To the reader: each result here is what a machine-learned model estimates the named functional would give, not a calculation or measurement. Some random noise has been added.

With exchange and correlation described by surrogate HSE06, the attachment energy (one extra neutral interstitial joining a neutral cluster, positive if bound) for Ge (Fd-3m) containing one Ta atom in an interstitial position attached to a complex of one vacancy and four P on adjoining lattice sites is about 3.1 eV.
According to surrogate HSE06, the stepwise interstitial binding energy for a single Pt interstitial added to the dopant-decorated vacancy Se3V in germanium (remark: all defects neutral) equals about 1.22 eV.
We report the surrogate HSE06 incremental binding energy (separate cluster and interstitial minus the combined complex, all neutral) for the Cr_i defect bound to the vacancy-centred C4V cluster in silicon as about 2.3 eV.
The table lists the surrogate HSE06 neutral binding energy (referenced to the two isolated neutral defects, positive if pairing is favoured) for the 1NN complex of Bi at a site normally held by Si with an extra Zn atom between lattice sites in SiGe (F-43m) as 0.18 eV.
The surrogate HSE06 functional places the defect binding energy (pair and separate parts all uncharged, positive means bound) for a complex of one Mn atom in an interstitial position and Zn substituting for Ge at nearest-neighbour separation in Ge at about 1.98 eV.
Our surrogate HSE06 estimate of the incremental binding energy (separate cluster and interstitial minus the combined complex, all neutral) for one Cr atom in an interstitial position held at the N3V complex in Ge is 2.8 eV.
